Estimated by a model fitted to DFT

crystal	functional	remark	ideal work of separation [J/m²]
CuAu(101) on NbN(110) (rock salt structure)	ML-r2SCAN+rVV10	this method has passed no lab check, and failed one on pairs that react	2.8
cubic ScSb (100) on top of monoclinic Pt₃Si (111̄)	ML-r2SCAN+rVV10	-	2.17
cubic CdTe (110) on top of tetragonal NiF₂ (110)	ML-r2SCAN+rVV10	-	0.64
Fd-3m LaMg2(111) on Fm-3m Au(111)	ML-r2SCAN+rVV10	-	3
monoclinic MgWO₄ (010) on top of rhombohedral AlF₃ (011̄2)	ML-r2SCAN+rVV10	-	0.79
tetragonal TiAl₃ (001) on top of cubic Si (111)	ML-r2SCAN+rVV10	this method failed a lab check: work of separation	2.97
MgTiO₃ (101̄4)/Sr (001) interface	ML-r2SCAN+rVV10	this method failed a lab check: a work of adhesion's change between two substrates	0.99
fcc Ni (100) on top of cubic NaBr (110)	ML-r2SCAN+rVV10	this method failed a lab check: work of separation	0.72
tetragonal VNi₃ (101) on top of fluorite-type NiSi₂ (110)	ML-r2SCAN+rVV10	-	4.16
hexagonal Pd₂Si (0001) on top of cubic LaRu₂ (111)	ML-r2SCAN+rVV10	-	2.78
fcc Pt (100) on top of rhombohedral NaErS₂ (0001)	ML-r2SCAN+rVV10	this method failed a lab check: work of separation	0.67
tetragonal CuAu (110) on top of monoclinic ZrSe₃ (001)	ML-r2SCAN+rVV10	this method failed a lab check: work of separation	0.97
P4/nmm ZrSiSe(001) on P4/mbm RbAlF4(001)	ML-r2SCAN+rVV10	this method failed a lab check: work of separation	0.17
cubic LuRh₂ (100) on top of orthorhombic Ir₂Si (010)	ML-r2SCAN+rVV10	-	4.14
hexagonal Nb₃Se₄ (101̄0) on top of rock-salt LiI (110)	ML-r2SCAN+rVV10	this method failed a lab check: work of separation	0.54
Pmc21 AlGaN2(100) [wurtzite (11-20)] on P3121 AlPO4(10-10)	ML-r2SCAN+rVV10	-	1.48
Na₂O (110)/Ru (0001) interface	ML-r2SCAN+rVV10	this method failed a lab check: a work of adhesion's change between two substrates	1.24
body-centered tetragonal In (101) on top of tetragonal Zr₃Te (101)	ML-r2SCAN+rVV10	-	1.97
scheelite-type CaZnF₄ (001) on top of cubic Cu₃VS₄ (100)	ML-r2SCAN+rVV10	-	0.66
rhombohedral PtTe (0001) on top of β-W (111)	ML-r2SCAN+rVV10	-	2.97
hexagonal BN (0001) on top of cubic ScPtSb (110)	ML-r2SCAN+rVV10	-	0.36
BaO-terminated BaZrO₃ (001)/Be (0001) interface	ML-r2SCAN+rVV10	this method failed a lab check: a work of adhesion's change between two substrates	0.88
tetragonal Nb₃B₂ (100) on top of hexagonal NbN (101̄0)	ML-r2SCAN+rVV10	-	3.44
P63/mmc Cr2AlC(10-10) on Fm-3m LaS(100)	ML-r2SCAN+rVV10	-	1.11
cubic Pd₃Sn (100) on top of hexagonal Zr₅Al₃C (101̄0)	ML-r2SCAN+rVV10	-	4.58
Pm-3m HfIr3(110) on Fm-3m Pd(110)	ML-r2SCAN+rVV10	-	5.77
MoO₂ (010)/Rh (001) interface	ML-r2SCAN+rVV10	this method has passed no lab check, and failed one on pairs that react	2.32
brookite-structured TiO₂ (001)/Cu (111) interface	ML-r2SCAN+rVV10	this method failed a lab check: a work of adhesion's change between two substrates	1.12
tetragonal TiH₂ (101) on top of cubic YSe (100)	ML-r2SCAN+rVV10	-	0.95
tetragonal TiAl (001) on top of cubic MgSe (100)	ML-r2SCAN+rVV10	this method failed a lab check: work of separation	2.3
Fd-3m YNi2(100) on I4/mmm Pt2Si(101)	ML-r2SCAN+rVV10	-	3.21
tetragonal ThOTe (001) on top of rhombohedral LaAlO₃ (011̄2)	ML-r2SCAN+rVV10	-	0.34